ML-r2SCAN predicts that La2NiRu in P21/m, monoclinic has a free-carrier plasma frequency of 2.39 eV.

ML-r2SCAN predicts that an In3Mo/a-SiO2 stack (remark: a learned potential made the glass) has an unrelaxed W_sep of 0.05 J/m².

ML-r2SCAN predicts that SrSn3Te4 in P312, trigonal has a predicted bandgap of 0.75 eV.

ML-r2SCAN gives the Zr4IrRuO12 (100) surface in Pnma, orthorhombic (from the bulk band edges) a valence band maximum below the vacuum level of 5.75 eV.

ML-r2SCAN+rVV10 gives the rutile-structured GeO2(110)/Cd(0001) interface (remark: this method failed a lab check) an interfacial work of separation of 0.87 J/m².

ML-r2SCAN+rVV10 with HSE06 band edges gives P63/mmc Tc(10-10) on P-6m2 InSe(0001) (remark: this method failed a lab check) an n-type Schottky barrier of 0.50 eV.

ML-r2SCAN+rVV10 on a learned potential's paths gives vacancy-mediated arsenic self-diffusion in CsCuAs in C2/m, monoclinic (path: the easiest) a migration barrier of 0.87 eV.

ML-r2SCAN predicts that BaYO(BO3) in Pnma, orthorhombic has a hole effective mass of 2.54 m_e.